Machine-learning estimates for possibly hypothetical materials

Compound	Symmetry	Case	Functional	Surface energy [J/m2]
BaSc2F8	C2/m	(111) surface	ML-DFT (r2SCAN)	0.5
CaGaAlS$_4$	#63	(130)-oriented surface	ML-r2SCAN+rVV10	0.5
Ga$_3$AsO$_3$	#8	(11-2)-oriented surface	ML-r2SCAN+rVV10	0.9
C9H10CoO9	P-62m	(0001) surface	ML-DFT (r2SCAN)	0.2